| Formula | Space group | Case | Functional | Remark | Result |
|---|---|---|---|---|---|
| Rh | Fm-3m | dilute Ag solute | ML-DFT (r2SCAN) | - | enthalpy of solution from the pure element 1.13 eV |
| Co2Ag5Si5 | C2/m, monoclinic | - | ML-DFT (r2SCAN) | - | ħω_p 3.97 eV |
| TlFeCu2Ag2O5 | P2/m, monoclinic | - | ML-hybrid DFT (HSE06) | - | optical permittivity ε_opt 6.15 |
| Sc2Ga2SnSb2Se | C2/c, monoclinic | - | ML-r2SCANh | - | predicted band gap E_g 0.09 eV |
| LiSr2ScB4O10 | P21/c, monoclinic | neutral V_O, O-rich | ML-DFT (r2SCAN) | - | E_f 6.25 eV |
| ZnWO4 (010)/Zn (0001) interface | - | - | ML-r2SCAN+rVV10 | this method failed a lab check | work of separation (WoS) 0.50 J/m^2 |
| Nb2MoO6 | P42nm | - | ML-r2SCAN+rVV10 | - | K_0 227 GPa |